Calculated results with some random noise added

With approximate HSE, we obtain for Mg on Hf's site next to a vacancy of O in HfO2 (space group Pca21) a transition level above valence band (-1/-2) of 4.8 eV.

Calculations on F on O's site next to N on O's site in rhombohedral LaAlO3 (space group R-3c) with approximate HSE (remark: the host may rearrange around F_O–N_O(+2)) yield a binding energy (positive if they attract) (F_O(+1) + N_O(+1) → F_O–N_O(+2)) of 0.1 eV.

With approximate HSE, we obtain for the (C_N–Si_N) defect complex in β-Si3N4 (space group P6_3/m, no. 176) (remark: the host may rearrange around C_N–Si_N(+4); C_N–Si_N(+4) may not be converged) a binding energy (positive if they attract) (C_N(+1) + Si_N(+2) + h⁺ → C_N–Si_N(+4)) of 0.95 eV.

With approximate HSE, we obtain for the (Fe_Ga–S_N) defect complex in GaN a transition level above valence band (+1/0) of 1.76 eV.